Approximate values from a learned model for possibly hypothetical materials

With ML-r2SCAN with HSE06 band edges, we obtain for the Cr₃Ge/CdSe(000-1) interface (remark: this method failed a lab check) an electron barrier height of 0.12 eV. Calculations on LaPt5 on β-Ga2O3(001) with ML-r2SCAN with HSE06 band edges (remark: this method failed a lab check) yield an electron barrier height of 0.62 eV. Calculations on the WB₂/GaSb(001) interface with ML-r2SCAN with HSE06 band edges (remark: this method failed a lab check) yield an electron barrier height of 0.30 eV. With ML-r2SCAN with HSE06 band edges, we obtain for the TaSn₂/Ge(111) interface (remark: this method failed a lab check) an electron barrier height of 0.67 eV. Calculations on ZrB12 on AlGaN2(10-10) with ML-r2SCAN with HSE06 band edges (remark: this method failed a lab check) yield an electron barrier height of 1.49 eV. With ML-r2SCAN with HSE06 band edges, we obtain for RuB2 on 3C-SiC(001) (remark: this method failed a lab check) an electron barrier height of 0.55 eV. With ML-r2SCAN with HSE06 band edges, we obtain for the Be₅Au/AlGaAs₂(001) interface (remark: this method failed a lab check) an electron barrier height of 0.94 eV. Calculations on the HfMo₂/InP(001) interface with ML-r2SCAN with HSE06 band edges (remark: this method failed a lab check) yield an electron barrier height of 0.31 eV. With ML-r2SCAN with HSE06 band edges, we obtain for the Zr₂Ag/α-Ga₂O₃(0001) interface (remark: this method failed a lab check) an electron barrier height of -0.03 eV. Calculations on AuGa on 6H-SiC(0001) with ML-r2SCAN with HSE06 band edges (remark: this method failed a lab check) yield an electron barrier height of 1.25 eV. With ML-r2SCAN with HSE06 band edges, we obtain for Ta2Se on AlGaN2(0001) (remark: this method failed a lab check) an electron barrier height of 0.96 eV. Calculations on the VPd₂/GaN(10-10) interface with ML-r2SCAN with HSE06 band edges (remark: this method failed a lab check) yield an electron barrier height of 0.87 eV. With ML-r2SCAN with HSE06 band edges, we obtain for TaRh3 on ZnO(000-1) (remark: this method failed a lab check) an electron barrier height of 0.10 eV. With ML-r2SCAN with HSE06 band edges, we obtain for Ni2Ga3 on 3C-SiC(001) (remark: this method failed a lab check) an electron barrier height of 0.68 eV. Calculations on WRh3 on ZnSe(110) with ML-r2SCAN with HSE06 band edges (remark: this method failed a lab check) yield an electron barrier height of 0.91 eV. Calculations on the Mg/4H-SiC(000-1) interface with ML-r2SCAN with HSE06 band edges (remark: this method failed a lab check) yield an electron barrier height of 1.36 eV. Calculations on the α-FeSi₂/β-Ga₂O₃(010) interface with ML-r2SCAN with HSE06 band edges (remark: this method failed a lab check) yield an electron barrier height of 0.30 eV. Calculations on NbCr2 on ZnS(001) with ML-r2SCAN with HSE06 band edges (remark: this method failed a lab check) yield an electron barrier height of 1.11 eV. Calculations on the ZrMo₂/ZnS(001) interface with ML-r2SCAN with HSE06 band edges (remark: this method failed a lab check) yield an electron barrier height of 1.03 eV. Calculations on the Cr₃B₄/In₂AsP(001) interface with ML-r2SCAN with HSE06 band edges (remark: this method failed a lab check) yield an electron barrier height of -0.04 eV. Calculations on the OsB₂/AlGaAs₂(001) interface with ML-r2SCAN with HSE06 band edges (remark: this method failed a lab check) yield an electron barrier height of 0.84 eV. With ML-r2SCAN with HSE06 band edges, we obtain for AuCu on GaN(10-10) (remark: this method failed a lab check) an electron barrier height of 1.41 eV. With ML-r2SCAN with HSE06 band edges, we obtain for Y2C on ZnO(10-10) (remark: this method failed a lab check) an electron barrier height of -0.15 eV. With ML-r2SCAN with HSE06 band edges, we obtain for the Pt₃Pb/c-BN(110) interface (remark: this method failed a lab check) an electron barrier height of 2.70 eV. Calculations on NiSi2 on β-Ga2O3(001) with ML-r2SCAN with HSE06 band edges (remark: this method failed a lab check) yield an electron barrier height of 0.42 eV. Calculations on the NbNi₃/Si(001) interface, with segregated Ti with ML-r2SCAN with HSE06 band edges (remark: this method failed a lab check) yield an electron barrier height of 0.48 eV. With ML-r2SCAN with HSE06 band edges, we obtain for the TiRu/Ge(110) interface (remark: this method failed a lab check) an electron barrier height of 0.48 eV. Calculations on the Ta₂C/BeTe(110) interface with ML-r2SCAN with HSE06 band edges (remark: this method failed a lab check) yield an electron barrier height of 1.47 eV. With ML-r2SCAN with HSE06 band edges, we obtain for WC on O-terminated diamond(001) (remark: this method failed a lab check) an electron barrier height of 3.14 eV. Calculations on the ScIn₃/H-terminated diamond(001) interface with ML-r2SCAN with HSE06 band edges (remark: this method failed a lab check) yield an electron barrier height of 4.80 eV. Calculations on the TiB/F-terminated diamond(110) interface with ML-r2SCAN with HSE06 band edges (remark: this method failed a lab check) yield an electron barrier height of 1.38 eV. Calculations on the Y₅Ge₃/diamond(001) interface with ML-r2SCAN with HSE06 band edges (remark: this method failed a lab check) yield an electron barrier height of 4.25 eV.